Machine-learning estimates, not calculations

When C migration by the vacancy mechanism in W (space group Im-3m) (bcc, on W's site, paired with a vacancy of W) is calculated with estimated r2SCAN meta-GGA, the migration barrier is 1.85 eV.